Values estimated by a neural network for possibly hypothetical materials.

Calculations on non-crystalline yttrium strontium oxynitride (Sr/(Y+Sr) = 0.48, N/(N+O) = 0.5) with ML-r²SCAN with HSE06's shift (remark: a learned potential made the glass; this method failed a lab check) yield an estimated band gap energy by the Tauc method of 2.54 eV.

With ML-r²SCAN with HSE06's shift, we obtain for non-crystalline Ge0.73Sb0.02S0.25 (remark: a learned potential made the glass; this method failed a lab check) an estimated band gap energy by the Tauc method of 0.46 eV.

With ML-r²SCAN with HSE06's shift, we obtain for non-crystalline silicon boron calcium strontium oxynitride (B/(Si+B+Ca+Sr) = 0.18, Ca/(Si+B+Ca+Sr) = 0.16, Sr/(Si+B+Ca+Sr) = 0.15, N/(N+O) = 0.28) (remark: a learned potential made the glass; this method failed a lab check) an estimated band gap energy by the Tauc method of 5.31 eV.

Calculations on non-crystalline Sr0.54Ca0.26Si0.2O1.2 with ML-r²SCAN with HSE06's shift (remark: a learned potential made the glass; this method failed a lab check) yield an estimated band gap energy by the Tauc method of 4.62 eV.

Calculations on non-crystalline hafnium magnesium strontium oxynitride (Mg/(Hf+Mg+Sr) = 0.36, Sr/(Hf+Mg+Sr) = 0.12, N/(N+O) = 0.06) with ML-r²SCAN with HSE06's shift (remark: a learned potential made the glass; this method failed a lab check) yield an estimated band gap energy by the Tauc method of 4.71 eV.

Calculations on non-crystalline Ba0.86Si0.14O1.14 with ML-r²SCAN with HSE06's shift (remark: a learned potential made the glass; this method failed a lab check) yield an estimated band gap energy by the Tauc method of 3.88 eV.

With ML-r²SCAN with HSE06's shift, we obtain for non-crystalline Sb0.11Se0.69S0.2 (remark: a learned potential made the glass; this method failed a lab check) an estimated band gap energy by the Tauc method of 1.42 eV.

With ML-r²SCAN with HSE06's shift, we obtain for non-crystalline hafnium silicon oxynitride (Si/(Hf+Si) = 0.32, N/(N+O) = 0.5) (remark: a learned potential made the glass; this method failed a lab check) an estimated band gap energy by the Tauc method of 3.61 eV.

With ML-r²SCAN with HSE06's shift, we obtain for amorphous Ge13Lu59Ga28 (remark: a learned potential made the glass; this method failed a lab check) an estimated band gap energy by the Tauc method of 2.28 eV.

Calculations on non-crystalline Zr0.74Pb0.26O1.74 with ML-r²SCAN with HSE06's shift (remark: a learned potential made the glass; this method failed a lab check) yield an estimated band gap energy by the Tauc method of 3.80 eV.

With ML-r²SCAN with HSE06's shift, we obtain for amorphous Hf89Ta11 oxide (remark: a learned potential made the glass; this method failed a lab check) an estimated band gap energy by the Tauc method of 5.11 eV.

Calculations on non-crystalline Ge0.17Te0.11Se0.72 with ML-r²SCAN with HSE06's shift (remark: a learned potential made the glass; this method failed a lab check) yield an estimated band gap energy by the Tauc method of 1.43 eV.

With ML-r²SCAN with HSE06's shift, we obtain for non-crystalline In0.12Ge0.57Te0.2Se0.11 (remark: a learned potential made the glass; this method failed a lab check) an estimated band gap energy by the Tauc method of 0.34 eV.

With ML-r²SCAN with HSE06's shift, we obtain for non-crystalline Si0.59K0.21B0.11Na0.09O1.495 (remark: a learned potential made the glass; this method failed a lab check) an estimated band gap energy by the Tauc method of 6.25 eV.

Calculations on amorphous Si75La13B12 oxynitride with 14% N with ML-r²SCAN with HSE06's shift (remark: a learned potential made the glass; this method failed a lab check) yield an estimated band gap energy by the Tauc method of 5.81 eV.

Calculations on non-crystalline Hf0.72Ge0.17B0.11O1.945 with ML-r²SCAN with HSE06's shift (remark: a learned potential made the glass; this method failed a lab check) yield an estimated band gap energy by the Tauc method of 5.42 eV.